Machine-learning estimates, not calculations

Calculations on a W–F defect pair (W(i)–F(i)) in 2H-Se2W with ML-estimated DFT-HSE06 yield a binding energy Eb for EF at the VBM (positive means attraction) of 0.86 eV.
With estimated DFT-r2SCAN, we obtain for Ti migration by the interstitial mechanism in ZnO (P63mc) (wurtzite, charge +2) a migration barrier of 1.14 eV.
With surrogate DFT-r2SCAN, we obtain for Ba migration by the interstitial mechanism in SrTiO3 (I4/mcm) (tetragonal, charge +2) a migration barrier of 1.57 eV.
Calculations on vacancy-mediated Sr diffusion on the Al sublattice in Al2O3 (No. 167) (corundum, 4- charge state) with estimated DFT-r2SCAN yield a migration barrier of 2.69 eV.
With ML-predicted DFT-HSE06, we obtain for a Zr–Hf defect pair (ZrAl–HfAl) in AlAs a binding energy Eb for Hf(Al)^+1 + Zr(Al)^0 ⇌ (Hf(Al)–Zr(Al))^+1 (positive means attraction) of 0.2 eV.
With ML-DFT-HSE06, we obtain for a Nb–La defect pair (NbMg–LaMg) in MgO (remark: shallow levels aren't counted) a (+3/+2) triple donor level above the valence band of 3.22 eV.
Calculations on a Na–N defect pair (Na(i)–N(O)) in c-In2O3 with surrogate DFT-HSE06 yield a binding energy Eb for neutral pair from neutral constituents (positive means attraction) of 1.17 eV.
With estimated DFT-r2SCAN, we obtain for W migration by the vacancy mechanism in GaN (P63mc) (wurtzite, on Ga's site, paired with a vacancy of Ga, charge 0) a migration barrier of 2.91 eV.
Calculations on a vacancy of N next to interstitial Be in beta-Si3N4 (P63/m) with ML-DFT-HSE06 yield a binding energy Eb for neutral pair from neutral constituents (positive means attraction) of 3.47 eV.
With ML-DFT-HSE06, we obtain for a N–Mn defect pair (NO–MnHf) in o-HfO2 (No. 29) a binding energy Eb for Mn(Hf)^0 + N(O)^-1 ⇌ (Mn(Hf)–N(O))^-1 (positive means attraction) of 0.48 eV.
Calculations on a S–C defect pair (SO–CO) in monoclinic O2Zr (No. 14) with ML-estimated DFT-HSE06 yield a binding energy Eb for Fermi level at the host's own trapped hole's level (positive means attraction) of -4.81 eV.
Calculations on interstitial Be diffusion in ordered Si0.5Ge0.5 (No. 216) (ordered zinc-blende, neutral charge state) with ML-estimated DFT-HSE06 yield a migration barrier of 0.64 eV.
Calculations on a Cr–N defect pair (Cr(i)–N(O)) in A-type La2O3 with surrogate DFT-HSE06 yield a binding energy Eb for N(O)^+4 + Cr(i)^+4 ⇌ (N(O)–Cr(i))^+8 (positive means attraction) of -1.79 eV.
With ML-predicted DFT-HSE06, we obtain for interstitial Cd diffusion in GeO2 (No. 136) (rutile, 2+ charge state) a migration barrier of 0.24 eV.
Calculations on a vacancy of In next to interstitial Fe in zinc-blende InP (F-43m) with ML-DFT-HSE06 yield a binding energy Eb for V(In)^-2 + Fe(i)^+1 ⇌ (V(In)–Fe(i))^-1 (positive means attraction) of 2.3 eV.
Calculations on interstitial W diffusion in Al5O12Y3 (No. 230) (garnet, 6+ charge state) with surrogate DFT-r2SCAN yield a migration barrier of 1.97 eV.
Calculations on a Sc–N defect pair (ScW–NS) in tungstenite (S2W) (No. 194) with ML-predicted DFT-HSE06 yield a binding energy Eb for EF at midgap (positive means attraction) of -0.28 eV.
With ML-predicted DFT-HSE06, we obtain for a Zr–Ca defect pair (ZrTi–CaTi) in anatase O2Ti (No. 141) a binding energy Eb for Ca(Ti)^+2 + Zr(Ti)^0 ⇌ (Ca(Ti)–Zr(Ti))^+2 (positive means attraction) of -0.05 eV.
Calculations on a N–In defect pair (N(i)–In(Ga)) in AsGa with surrogate DFT-HSE06 yield a binding energy Eb for In(Ga)^0 + N(i)^0 ⇌ (In(Ga)–N(i))^0 (positive means attraction) of 0.09 eV.
With surrogate DFT-HSE06, we obtain for a vacancy–Y defect pair (VZn–YGa) in GaInO4Zn (No. 10) (ordered arrangement of the alloy atoms) a binding energy Eb for neutral pair from neutral constituents (positive means attraction) of 0.49 eV.
With surrogate DFT-HSE06, we obtain for a Li–Al defect pair (LiC–AlC) in 3C-CSi (No. 216) a binding energy Eb for Al(C)^0 + Li(C)^+1 ⇌ (Al(C)–Li(C))^+1 (positive means attraction) of 1.66 eV.
Calculations on As on B's site next to W on B's site in BN (F-43m) with ML-DFT-HSE06 yield a binding energy Eb for As(B)^+1 + W(B)^+1 ⇌ (As(B)–W(B))^+2 (positive means attraction) of 0.11 eV.
With ML-DFT-HSE06, we obtain for a S–In defect pair (SO–InSi) in sinoite (N2OSi2) (remark: shallow levels aren't counted) a (0/−1) acceptor level above the valence band of 2.12 eV.
With estimated DFT-HSE06, we obtain for a Ta–Ta defect pair (TaY–TaY) in cubic O3Y2 (No. 206) a binding energy Eb for Ta(Y)^0 + Ta(Y)^0 ⇌ (Ta(Y)–Ta(Y))^0 (positive means attraction) of 0.69 eV.